{"compound": "Sn2H3SiPO3Cl2", "space_group": "P-1", "system": "(10-1) surface", "method": "ML-r²SCAN+rVV10", "predicted surface gap [eV]": 3.73}
{"compound": "Li8Sb2Po(001) surface", "space_group": "Immm", "method": "ML-r²SCAN+rVV10", "predicted surface gap [eV]": 1.16}
{"compound": "Hf2MoS6(010) surface", "space_group": "P-1", "method": "ML-r²SCAN+U", "predicted surface gap [eV]": 0.55}
{"compound": "AgNbO3F(010) surface", "space_group": "P-1", "method": "ML-r2SCAN meta-GGA", "predicted surface gap [eV]": 0.59}
{"compound": "Sr3InN3(31-42) surface", "space_group": "R-3", "method": "ML-r2SCAN meta-GGA", "predicted surface gap [eV]": 0.47}
{"compound": "tungsten trioxide(111) surface", "space_group": "Cmcm", "method": "ML-r2SCAN meta-GGA", "predicted surface gap [eV]": 1.59}
{"compound": "Ba2Co3Ni6F22(100) surface", "space_group": "P-43m", "method": "ML-r²SCAN+U", "predicted surface gap [eV]": 3.44}
{"compound": "yttrium niobate(110) surface", "space_group": "C2/c", "method": "ML-r2SCAN meta-GGA", "predicted surface gap [eV]": 4.16}
{"compound": "scandium pyrogermanate(001) surface", "space_group": "P2_1/c", "method": "ML-r2SCAN meta-GGA", "predicted surface gap [eV]": 4.13}
{"compound": "Bi4SnS7(001) surface", "space_group": "Cm", "method": "ML-r²SCAN+rVV10", "predicted surface gap [eV]": 0.77}
{"compound": "CdAl4O7(001) surface", "space_group": "C2/c", "method": "ML-r2SCAN meta-GGA", "predicted surface gap [eV]": 2.86}
{"compound": "Ba3In2As4(101) surface", "space_group": "Pnma", "method": "ML-r²SCAN+rVV10", "predicted surface gap [eV]": 0.73}